Machine-learning estimates, not calculations

{"formula": "polar orthorhombic HfO2", "case": "1NN complex of the Br-on-O substitution with the Ti_Hf substitutional defect", "xc": "surrogate HSE06", "remark": "shallow levels aren't counted", "E(+4/+3) − E_VBM [eV]": 0.27}
{"formula": "hafnon (HfSiO4)", "case": "N_O-Re_Si complex", "xc": "ML-estimated HSE06", "binding energy (Fermi level at the conduction band's bottom) [eV]": -1.05}